Surrogate-model predictions

bixbyite In2O3, C substituting for O adjacent to interstitial N | estimated HSE06 (remark: shallow levels aren't counted) | transition level above valence band (+3/+1) 2.57 eV
4H-SiC, complex of Ge occupying one Si site and substitutional Au on the Si site at nearest-neighbour separation | estimated HSE06 (remark: shallow levels aren't counted) | +1/0 charge-state transition energy above the VBM 0.12 eV
hexagonal La2O3 (space group P-3m1), nearest-neighbor pair of substitutional Sr on the La sublattice and a C_O substitution | surrogate HSE06 (remark: shallow levels aren't counted) | -1/-2 level, VBM-referenced 3.35 eV
beta-Si3N4, Ge at a site normally held by Si paired with the P-on-N substitution at nearest-neighbour distance | ML-estimated HSE06 (remark: shallow levels aren't counted) | 0/-2 level relative to the VBM 4.33 eV